# Approximate values from a learned model for possibly hypothetical materials

With an ML model of a learned potential, we obtain for (SiO2)0.691(Al2O3)0.212(TiO2)0.097 glass a volumetric mass density of 2.4 g cm⁻³.
With an ML model of a learned potential, we obtain for Ga90Si10 glass (at.%) a volumetric mass density of 4.6 g cm⁻³.
Calculations on As63Sb9Se4S24 glass (at.%) with an ML model of a learned potential yield a volumetric mass density of 4.2 g cm⁻³.
Calculations on (Ga2O3)0.316(ZnO)0.447(MgO)0.237 glass with an ML model of a learned potential yield a volumetric mass density of 4.0 g cm⁻³.
With an ML model of a learned potential, we obtain for As79Sb21 glass (at.%) a volumetric mass density of 5.1 g cm⁻³.
With an ML model of a learned potential, we obtain for (SiO2)0.613(Al2O3)0.227(SrO)0.16 glass a volumetric mass density of 2.7 g cm⁻³.
With an ML model of a learned potential, we obtain for amorphous Al64Si31La5 oxynitride with 9% N a volumetric mass density of 3.0 g cm⁻³.
Calculations on amorphous Si63Sc37 oxide with an ML model of a learned potential yield a volumetric mass density of 2.7 g cm⁻³.
Calculations on (Ta2O5)0.274(MgO)0.395(SiO2)0.331 glass with an ML model of a learned potential yield a volumetric mass density of 5.1 g cm⁻³.
With an ML model of a learned potential, we obtain for amorphous Al41Si34Sr25 oxide a volumetric mass density of 3.1 g cm⁻³.
Calculations on Ga9As10Sb22Te52Se7 glass (at.%) with an ML model of a learned potential yield a volumetric mass density of 5.6 g cm⁻³.
With an ML model of a learned potential, we obtain for amorphous As28Sc9Se63 a volumetric mass density of 4.2 g cm⁻³.
Calculations on Si35Sb65 glass (at.%) with an ML model of a learned potential yield a volumetric mass density of 5.1 g cm⁻³.
Calculations on Ge19Si18As19Se44 glass (at.%) with an ML model of a learned potential yield a volumetric mass density of 3.9 g cm⁻³.
With an ML model of a learned potential, we obtain for (SiO2)0.81(Al2O3)0.137(La2O3)0.054 glass a volumetric mass density of 2.7 g cm⁻³.
Calculations on (SiO2)0.811(Y2O3)0.097(Ta2O5)0.046(TiO2)0.046 glass with an ML model of a learned potential yield a volumetric mass density of 3.1 g cm⁻³.
With an ML model of a learned potential, we obtain for Ta0.95Mg0.05O1.824N0.4 glass a volumetric mass density of 6.1 g cm⁻³.
Calculations on Ge12Te6S82 glass (at.%) with an ML model of a learned potential yield a volumetric mass density of 2.4 g cm⁻³.
Calculations on (Al2O3)0.681(SiO2)0.276(Ta2O5)0.043 glass with an ML model of a learned potential yield a volumetric mass density of 3.2 g cm⁻³.
With an ML model of a learned potential, we obtain for (SiO2)0.876(Sc2O3)0.084(Y2O3)0.039 glass a volumetric mass density of 2.5 g cm⁻³.
Calculations on Sc0.5Si0.4Ti0.1O1.045N0.47 glass with an ML model of a learned potential yield a volumetric mass density of 3.4 g cm⁻³.
With an ML model of a learned potential, we obtain for (TiO2)0.62(SiO2)0.293(Sc2O3)0.087 glass a volumetric mass density of 3.6 g cm⁻³.
With an ML model of a learned potential, we obtain for (La2O3)0.406(MgO)0.496(Ta2O5)0.098 glass a volumetric mass density of 5.8 g cm⁻³.
With an ML model of a learned potential, we obtain for As46Se43S11 glass (at.%) a volumetric mass density of 4.0 g cm⁻³.
With an ML model of a learned potential, we obtain for Ge20Sb13Te37Se30 glass (at.%) a volumetric mass density of 5.0 g cm⁻³.
Calculations on Ga24Si8Se68 glass (at.%) with an ML model of a learned potential yield a volumetric mass density of 4.1 g cm⁻³.
With an ML model of a learned potential, we obtain for Si24Sb9Te67 glass (at.%) a volumetric mass density of 4.7 g cm⁻³.
With an ML model of a learned potential, we obtain for amorphous 97SiO<sub>2</sub>–3TiO<sub>2</sub> (mol%) a volumetric mass density of 2.2 g cm⁻³.
Calculations on (Al2O3)0.57(Sc2O3)0.3(Y2O3)0.13 glass with an ML model of a learned potential yield a volumetric mass density of 3.6 g cm⁻³.
With an ML model of a learned potential, we obtain for amorphous Si70Ti21Al9 oxynitride with 35% N a volumetric mass density of 2.9 g cm⁻³.
Calculations on amorphous La58As29Mg13 oxide with an ML model of a learned potential yield a volumetric mass density of 5.3 g cm⁻³.
With an ML model of a learned potential, we obtain for Ga13As47S40 glass (at.%) a volumetric mass density of 3.7 g cm⁻³.